Surrogate-model predictions for real and hypothetical materials (not first-principles results)

ML-r2SCAN+rVV10 with HSE06 band edges run on NbAs(001) (I4₁md)/InGaAs₂(001) (P-4m2) [zincblende (100)] interface (remark: this method failed a lab check) finished: hole barrier = 0.4 eV
ML-r2SCAN+rVV10 and r2SCAN run on AlPSeS₃ (P1) finished: mean longitudinal polar phonon = 45 meV
ML-DFT-HSE06 run on scandium tantalum oxide (Sc₃TaO₇) (Cmcm) finished: reflectance below the gap = 0.13
ML-DFT-r2SCAN run on Ba₂Y₂Au₃ intermetallic (R-3m) finished: interband ε2 (1 eV) = 30
ML-r2SCAN+rVV10 with HSE06 band edges run on Pt2SnS6 (C2/m), Cl on S's site, in the growth that favours it most (remark: further charges may be stable) finished: formation energy with Fermi level at valence band top (charge -1) = 3.0 eV
ML-DFT-r2SCAN run on Bi3PdO7 (C2221) finished: density = 9 g/cm³
ML-HSE06+SOC run on In₀.₈₁₂₅Al₀.₁₈₇₅As₀.₇₅P₀.₂₅–In₀.₆₂₅Al₀.₃₁₂₅Ga₀.₀₆₂₅As heterointerface, (110) orientation, at the in-plane lattice constant of GaAs finished: estimated first layer's gap = 0.9 eV
ML-r2SCAN+U run on sodium cerium titanium oxide (NaCeTiO₄) (P4/nmm) finished: vibrational free energy (298 K) = 24 meV/atom
ML-DFT-r2SCAN run on Y₂Pd₄Mg₃ intermetallic (Cmce) finished: interband ε2 (1 eV) = 43
ML-DFT-r2SCAN run on Lu₂In intermetallic (P6₃/mmc) finished: density = 10 g/cm³
ML-DFT-r2SCAN run on bismuth copper oxide (BiCuO₂) (C2/m) finished: electron polaron mass = 0.6 m_e
ML-r2SCAN+rVV10 shifted to the HSE06 gap run on ClF7 (Aea2) finished: onset of direct absorption at 10 per μm = 6.4 eV
ML-DFT-r2SCAN run on lanthanum molybdenum oxide (La₂Mo₂O₉) (Pbcn) finished: distance to the next conduction band = 0.0 eV
ML-DFT-r2SCAN run on strontium europium tantalum oxide (Sr₂EuTaO₆) (Fm-3m) finished: distance to the next valence band of its spin = 0.00 eV
ML-r2SCAN+rVV10 run on amorphous 87SiO₂–13Al₂O₃ (mol%) (remark: a learned potential made the glass) finished: mean coordination of the cations = 4.0
ML-r2SCAN+rVV10 and r2SCAN run on BeAg₂SiTe₂Se₂ (C2) finished: total infrared intensity = 2034 km/mol
ML-DFT-r2SCAN run on Ti₃SiB₅ (C2/c) finished: unscreened plasma energy of free electrons = 3.7 eV
ML-DFT-r2SCAN run on Hf₄FeRh intermetallic (C2/m) finished: resistivity times mean free path along worst axis = 25 ×10⁻¹⁶ Ω m²
ML-r2SCAN+rVV10 shifted to the HSE06 gap run on Sb₄P₆Se₁₈ (P2₁/c) finished: estimated onset above band gap = 0.16 eV
ML-DFT-r2SCAN run on Mg₂Cu₆Al intermetallic (R3) finished: absorption of a small sphere in water (400 to 700 nm) = 19 μm²/μm³
ML-r2SCAN+rVV10 run on C₅H₄CuN₃S (P31m) finished: electron mass (along c) = 4 m_e
ML-DFT-r2SCAN run on LaTlRu intermetallic (Cmce) finished: mean sound speed = 1.7 km/s
ML-r2SCAN+U run on barium silver chromium fluoride (Ba₂AgCr₂F₁₄) (C2) finished: electron density of states mass = 12 m_e
ML-r2SCAN+rVV10 run on tantalum molybdenum nitride (Ta₂MoN₅) (C2) finished: cohesive energy = 6.7 eV/atom